Estimated by a model fitted to DFT

Ti5Si3(10-10) (P6_3/mcm) on Cu(110) (Fm-3m) was studied in ML-estimated r²SCAN+rVV10, where its interface separation energy equals 3.74 J/m^2.

Within ML-estimated r²SCAN+rVV10, Pbcn Mo2C(010) on Pnma SnSe(100) (remark: this method failed a lab check: work of separation) is found to have an interface separation energy of 2.03 J/m^2.

Within ML-estimated r²SCAN+rVV10, PtTe(0001) (R-3m) on BaAg5(0001) (P6/mmm) is found to have an interface separation energy of 1.13 J/m^2.

Bi(0001) (R-3m) on Yb(100) (Fm-3m) was studied in ML-estimated r²SCAN+rVV10, where its interface separation energy equals 1.27 J/m^2.

Within ML-estimated r²SCAN+rVV10, ZrIr3(111) (Pm-3m) on W5Si3(110) (I4/mcm) is found to have an interface separation energy of 5.13 J/m^2.

Within ML-estimated r²SCAN+rVV10, I4/mmm Ca4As2O(001) on Fm-3m LiF(100) is found to have an interface separation energy of 0.43 J/m^2.

IrO2(100) (P4_2/mnm) on ThIr5(0001) (P6/mmm) was studied in ML-estimated r²SCAN+rVV10, where its interface separation energy equals 3.89 J/m^2.

Within ML-estimated r²SCAN+rVV10, CoAl(110) (Pm-3m) on Os(10-11) (P6_3/mmc) is found to have an interface separation energy of 5.17 J/m^2.

NiAl(110) on GeO2(101) (rutile structure) was studied in ML-estimated r²SCAN+rVV10 (remark: this method failed a lab check: a work of adhesion's change between two substrates), where its work of interfacial separation per unit area equals 2.22 J/m^2.

Within ML-estimated r²SCAN+rVV10, Mo5Si3(101) (I4/mcm) on Pt2Ge3(100) (Pnma) is found to have an interface separation energy of 3.48 J/m^2.

Within ML-estimated r²SCAN+rVV10, P63/mmc PtSb(10-10) on C2/c BiO2(100) (remark: this method failed a lab check: work of separation) is found to have an interface separation energy of 0.89 J/m^2.

Within ML-estimated r²SCAN+rVV10, GeO2(101) (P4_2/mnm) on SnSb2Te4(0001) (R-3m) is found to have an interface separation energy of 0.29 J/m^2.

Within ML-estimated r²SCAN+rVV10, Cu(110) (Fm-3m) on Ga(111) (Cmce) is found to have an interface separation energy of 2.68 J/m^2.

Within ML-estimated r²SCAN+rVV10, Sb(0001) deposited on Nb2O5(111) (B-type pentoxide structure) (remark: this method failed a lab check: a work of adhesion's change between two substrates) is found to have a work of interfacial separation per unit area of 0.31 J/m^2.

Within ML-estimated r²SCAN+rVV10, Bi(0001) deposited on B-terminated MgB2(10−14) (aluminium diboride structure) (remark: this method has passed no lab check, and failed one on pairs that react) is found to have a work of interfacial separation per unit area of 0.74 J/m^2.

Within ML-estimated r²SCAN+rVV10, Na(111) (Im-3m) on ScAl3C3(0001) (P6_3/mmc) (remark: this method failed a lab check: work of separation) is found to have an interface separation energy of 1.37 J/m^2.

Within ML-estimated r²SCAN+rVV10, TaN(11-20) (P-6m2) on Cu2CdGeSe4(103) (I-42m) (remark: this method failed a lab check: work of separation) is found to have an interface separation energy of 2.2 J/m^2.

Within ML-estimated r²SCAN+rVV10, Ga(100) (Cmce) on Au(111) (Fm-3m) is found to have an interface separation energy of 1.81 J/m^2.

Within ML-estimated r²SCAN+rVV10, AlSb(110) (F-43m) on Ba3Nb2O8(0001) (R-3m) is found to have an interface separation energy of 0.44 J/m^2.

P-3m1 SiTe2(10-10) on Fm-3m Ir(110) was studied in ML-estimated r²SCAN+rVV10, where its interface separation energy equals 3.56 J/m^2.

MnS(100) (Fm-3m) on CdO(100) (Fm-3m) was studied in ML-estimated r²SCAN+rVV10, where its interface separation energy equals 0.92 J/m^2.

Bi(01-12) (R-3m) on BN(0001) (P6_3/mmc) was studied in ML-estimated r²SCAN+rVV10 (remark: this method failed a lab check: work of separation), where its interface separation energy equals 0.32 J/m^2.

IrGe4(0001) (P3_121) on LaRu2(111) (Fd-3m) was studied in ML-estimated r²SCAN+rVV10, where its interface separation energy equals 2.86 J/m^2.

Within ML-estimated r²SCAN+rVV10, RuAs2(101) (Pnnm) on BaZrO3(100) (Pm-3m) is found to have an interface separation energy of 1.16 J/m^2.